Sr0.9Ca0.1 (space group Im-3m) has an ML-estimated work function of 2.4 eV.
Thanks — so TlTe2Bi0.46Sb0.54 has an ML-estimated thermionic work function of 4.96 electron volts, right?